Ni₁₁Ga₉Ta₇Ca₃ (Cmmm, orthorhombic)
functional: ML-DFT (r2SCAN)
G: 69 GPa

H₂₈C₁₁BrN₅ (C2/c, monoclinic)
functional: ML-r²SCAN+rVV10
ΔE_f: -0.20 eV per atom

Mg₄TeAu (Pnma, orthorhombic)
functional: ML-DFT (r2SCAN)
predicted bandgap energy: 0.00 eV

ZnScCaSi₂ (I4̄m2, tetragonal)
functional: ML-DFT (r2SCAN)
B_0: 75 GPa

Co(101̄0)/phosphorene monolayer contact
functional: ML-r²SCAN+rVV10
ideal work of separation (unrelaxed): 3.82 J/m²

Ni₂In contact to Ge(001)
functional: ML-DFT (r2SCAN)
γ_int: 0.09 J/m²

Ni₂Ge contact to GaP(001)
functional: ML-DFT (r2SCAN)
γ_int: 1.00 J/m²

SiB3 (Imma), Al on Si's site
functional: ML-DD-RSH-CAM
remark: further charges may be stable
(0/-) level relative to the valence band maximum: 1.10 eV

Imm2 Cu2GeTe3(010) on Pnma SrY2O4(101), fit 2
functional: ML-r²SCAN+rVV10
remark: this method failed a lab check
interface separation energy: 0.64 J/m²

(101̄2)-oriented SrLi₄Si₂S₂ surface (P3̄m1, trigonal)
functional: an ML model of the study of adsorption in HSE06 (starting from r²SCAN's structures)
DFT-HSE06 adsorption energy of atomic oxygen: -0.93 eV

CoHoCsSe₃ (Cmcm, orthorhombic)
functional: ML-r²SCAN+rVV10 and PBEsol+U
ion-clamped dielectric constant: 6.62

melt-quenched amorphous Si₀.₉₅La₀.₀₅OxNy (N/(N+O) = 0.35)
functional: ML-DFT (r2SCAN)
remark: a learned potential made the glass
predicted energy gap including band tails: 3.37 eV

Tl in Cu at 700 K
functional: ML-DFT (r2SCAN)
intergranular segregation free energy: -0.73 eV

melt-quenched amorphous Si₀.₇₉La₀.₁₇Al₀.₀₄OxNy (N/(N+O) = 0.32)
functional: ML-r²SCAN+rVV10
remark: a learned potential made the glass
E-modulus: 109 GPa

monolayer WS2 on Ru(10-10)
functional: ML-r²SCAN+rVV10 with HSE06 band edges
remark: this method failed a lab check
barrier height Φ_Bn: 0.87 eV

BiLi₄Ba₂KP₄ (P2₁2₁2₁, orthorhombic), at 300 K
functional: ML-DFT (r2SCAN)
isotope-pure lattice thermal conductivity (LTC): 1.25 W/(m K)

CsTi24V6Ga9C18O6 (P-62m)
functional: ML-DFT (r2SCAN)
predicted bandgap energy: 0.00 eV

a-Pr₀.₇Al₀.₃O₁.₅/GaN heterojunction
functional: ML-r²SCAN with hybrid band edges
remark: a learned potential made the glass; this method failed a lab check; 4f levels left out
conduction band offset (barrier for electrons): 1.78 eV

InAsO₄ (Pnma, orthorhombic)
functional: ML-DFT (r2SCAN)
hole effective mass: 3.10 mₑ

SbIrS₃ (R3̄, rhombohedral)
functional: ML-r²SCAN+rVV10
predicted bandgap energy: 0.37 eV

Pu₃Ce₉S₁₆O₈ (R3m, rhombohedral), at 300 K
functional: ML-r²SCAN+rVV10
isotope-pure lattice thermal conductivity (LTC): 2.58 W/(m K)

CdSnSbAs (Cc)
functional: ML-DFT (r2SCAN)
G: 22.8 GPa

Ta4Se (P2/c)
functional: ML-DFT (r2SCAN)
B_0: 131 GPa

ScHS (I4₁md, tetragonal), S_H
functional: ML-r²SCAN+rVV10 with HSE06 band edges
remark: further charges may be stable
(0/-) level relative to the valence band maximum: 1.84 eV